Estimates for ideal, clean interfaces

formula, method, remark, work of separation [J/m²]
cubic FeNi3(100) on a cubic ZrIr3(100) substrate, ML-r²SCAN+rVV10, -, 5.08
Im-3m Ta(110) on F-43m LiZnN(110), ML-r²SCAN+rVV10, this method failed a lab check: work of separation, 3.51
cubic HoTl(100) on a fluorite CaF2(110) substrate, ML-r²SCAN+rVV10, this method failed a lab check: work of separation, 1.24
TaN(10-11) (P-6m2) on a cubic CdF2(111) substrate, ML-r²SCAN+rVV10, this method failed a lab check: work of separation, 2.58
rhombohedral SrNiF6(11-20) on a trigonal Pd3P2S8(0001) substrate, ML-r²SCAN+rVV10, -, 0.1
R-3m MgCN2(01-12) on I4/mmm Ca4Bi2O(001), ML-r²SCAN+rVV10, -, 0.5
P-62m Pt2Ge(11-21) on Fm-3m InTe(110), ML-r²SCAN+rVV10, -, 1.37
CoAl(110) on VB(101) (CrB structure), ML-r²SCAN+rVV10, "this method has passed no lab check, and failed one on pairs that react", 3.89
hexagonal NbSe2(0001) on a cubic ThN(111) substrate, ML-r²SCAN+rVV10, -, 2.56
P6222 NbGe2(0001) on P-3m1 PtSe2(0001), ML-r²SCAN+rVV10, -, 1.03
tetragonal SmSF(001) on a rhombohedral RbSmS2(10-14) substrate, ML-r²SCAN+rVV10, -, 0.48
orthorhombic IrGe(001) on a D03 Fe3Al(100) substrate, ML-r²SCAN+rVV10, -, 3.74